Surrogate-model predictions (not calculations).

Formula, Space group, Theory, Remark, Result
tetragonal Ti2N (110)/cubic CdTe (110) stack, -, ML-r²SCAN+rVV10 with HSE06 band edges, this method failed a lab check, n-type barrier height 0.06 eV
In0.875Ga0.125As0.625P0.375–HgMgS (Hg content 25%) heterointerface on a (001) AlP0.25Sb0.75 substrate, -, ML-HSE06 + spin-orbit coupling, this method failed a lab check, valence band offset (In0.875Ga0.125As0.625P0.375 relative to Hg0.25Mg0.75S) 1.32 eV
TaMn2NbGa18, Cmcm, ML-r²SCAN, -, formation energy per atom -0.10 eV per atom
monoclinic Y4Al5V3O16, Pm, ML-r²SCAN+U, -, K0 185 GPa